Machine-learning estimates, not calculations

crystal & functional & remark & work of separation [J/m²] \\
\hline
rhombohedral As (0001)/spinel Ag$_2$MoO$_4$ (110) & ML-estimated r2SCAN+rVV10 & this method failed a lab check: work of separation & 0.6 \\
fcc Rh (111)/CsCl-type TmTl (111) & ML-estimated r2SCAN+rVV10 & - & 3.6 \\